The numbers that follow are not calculations or measurements: all are machine-learned estimates of what the specified method would give. Some random noise has been added.

We consider the carbon interstitial at the buried interface of Al₂Mg₂O₅-covered Si(001) (remark: an idealized interface; a learned potential made the glass), for which the ML-estimated r²SCAN segregation energy (best interface site versus semiconductor bulk, negative values favour pile-up) is -0.8 eV.
Entry for one cobalt atom in an interstitial position at the plane of contact between Ni₃Sb (relaxed from COD 1537947) and Si(111) (remark: an idealized interface): ML-estimated r²SCAN solute segregation energy (energy with the dopant at its preferred interface site less that with it in the semiconductor) = -1.8 eV.
At the ML-estimated r²SCAN level, the segregation energy (dopant energy at the best interface site minus that inside the semiconductor) for one fluorine atom in an interstitial position at the interface of Ge(110) with an overlayer of PtSi (MnP type) (remark: an idealized interface) is -0.84 eV.
For a single tungsten interstitial at the interface of Hf on Si(110) (remark: an idealized interface), the segregation energy (dopant energy at the best interface site minus that inside the semiconductor) expected from ML-estimated r²SCAN is -4.0 eV.
In the case of the Cl_i defect in the interfacial region of CaGe (CrB type)/Si(110) (remark: an idealized interface), the segregation energy (best interface site versus semiconductor bulk, negative values favour pile-up) from ML-estimated r²SCAN is -5.22 eV.
The ML-estimated r²SCAN bulk-to-interface transfer energy (dopant energy at the best interface site minus that in the semiconductor) for interstitial sulfur at the interface that Ge(110) forms with Be (remark: an idealized interface) is about -1.8 eV.
Property: segregation energy per atom (most stable interface position minus a position inside the semiconductor); system: the Se_Si substitutional defect placed at the TiNi₃-on-Si(111) interface (remark: an idealized interface); ML-estimated r²SCAN value: -2.2 eV.
The value we adopt for the ML-estimated r²SCAN segregation energy (energy change on moving the dopant from inside the semiconductor to its most stable interface site) of one tellurium atom in place of a host Si atom at an interface site in the Zn (hcp)/Si(111) stack (remark: an idealized interface) is -2.6 eV.
At the ML-estimated r²SCAN level, the segregation energy for interstitial hydrogen at the interface between Dy₀.₆Hf₀.₄O₁.₇ and SiGe₃(001) (remark: an idealized interface; a learned potential made the glass) is -2.35 eV.
Checked the ML-estimated r²SCAN segregation energy (energy change on moving the dopant from inside the semiconductor to its most stable interface site) for ruthenium at an interstitial site located at the Si(110)/Pb (fcc) boundary (remark: an idealized interface) and got about -1.5 eV.
In the case of aluminum at an interstitial site at the boundary between Si(110) and a film of Os (remark: an idealized interface), the interface segregation energy (lowest-energy interface site minus semiconductor bulk site) from ML-estimated r²SCAN is about -2.2 eV.
For the interface segregation energy (lowest-energy interface site minus semiconductor bulk site) for an extra molybdenum atom between lattice sites at the interface of IrSi on Si(110) (remark: an idealized interface), the ML-estimated r²SCAN value is about -2.2 eV.
Here the interface segregation energy (lowest-energy interface site minus semiconductor bulk site) for the B_i defect sitting between the Na film and the SiGe(001) surface (remark: an idealized interface) is given by ML-estimated r²SCAN as -2.9 eV.
In the ML-estimated r²SCAN description of the V₃Ge/Si(110) interface with an extra chlorine atom between lattice sites (remark: an idealized interface), the best-site segregation energy (interface minus semiconductor interior) is -3.4 eV.
At the ML-estimated r²SCAN level, the interface segregation energy for substitutional antimony on the Si site at the interface between V₃Ge and Si(110) (remark: an idealized interface) is -1.1 eV.
